Wherever a method is named below, the value is a machine-learned estimate of what it would give, not a calculation or measurement. Some random noise has been added.

Next is Ge containing an interstitial Ta atom and substitutional Ga on the Ge site as nearest neighbours (remark: all defects neutral), where ML-estimated HSE06 puts the pair binding energy at about 1.2 eV.
Here the capture energy (drop in energy on adding one neutral interstitial to the neutral cluster) for silicon containing the Co interstitial attached to a vacancy whose nearest neighbours include four Ga is given by ML-estimated HSE06 as about 1.7 eV.
Within ML-estimated HSE06, the interstitial-to-cluster binding energy for the complex formed when vanadium at an interstitial site joins a vacancy whose nearest neighbours include two As in Si (Fd-3m) (remark: all defects neutral) comes to about 2.73 eV.
The short answer is that the ML-estimated HSE06 neutral-pair binding energy (positive when the pair is more stable than its separate neutral parts) for an interstitial Ti atom paired with Cu substituting for Ge at nearest-neighbour distance in Ge (Fd-3m) is about 2.26 eV.
ML-estimated HSE06 puts the binding energy (energy released when two neutral defects form a neutral pair) for substitutional Ti on the Ge site and the Ni interstitial side by side in germanium at about 1.8 eV.
The ML-estimated HSE06 value of the neutral-state binding energy for substitutional W in the first coordination shell of substitutional Cu in Ge (Fd-3m) is 1.01 eV.
Q: What is the ML-estimated HSE06 total binding energy (fully separated minus clustered, neutral charge states throughout) for a single BiN3V defect in Si (Fd-3m)? A: 9.9 eV.
For the neutral-pair binding energy for a complex of the Ru_Ge substitutional defect and Sr substituting for Ge at nearest-neighbour separation in SiGe, the ML-estimated HSE06 value is about 1.0 eV.
In the case of the Be-on-Ge substitution next to substitutional Br on the Ge site in SiGe, ordered as zinc blende (the real alloy is random) (remark: all defects neutral), the defect-pair binding energy from ML-estimated HSE06 is 2.1 eV.
ML-estimated HSE06 pairing energy (isolated neutral defects minus neutral pair, positive if bound) for the 1NN complex of H at a site normally held by Si with one P atom in place of a host Ge atom in SiGe, ordered as zinc blende (the real alloy is random): 1.64 eV.
The value we adopt for the ML-estimated HSE06 binding energy (drop in energy from two distant neutral defects to one neutral pair) of the Ru_i defect with the Ta_Ge substitutional defect as its nearest neighbour in Ge (Fd-3m) is about 1.9 eV.
For germanium containing one Na atom in an interstitial position attached to a vacancy whose nearest neighbours include three Se, the trap binding energy (last interstitial only, all species neutral, positive if trapped) expected from ML-estimated HSE06 is 1.8 eV.
Evaluating the neutral complex binding energy for interstitial Pd directly beside interstitial Fe in Si (Fd-3m) with ML-estimated HSE06 gives 1.37 eV.
For a pair of adjacent defects in SiGe comprising Sn on the Si sublattice and Al occupying one Ge site, the ML-estimated HSE06 pair binding strength (energy by which the neutral pair lies below its separate neutral constituents) is 0.01 eV.
For a system consisting of one F atom in an interstitial position bound to the Mg3V cluster in germanium, the ML-estimated HSE06 interstitial binding energy (relative to the existing neutral cluster and a distant neutral interstitial, positive if bound) is 3.9 eV.
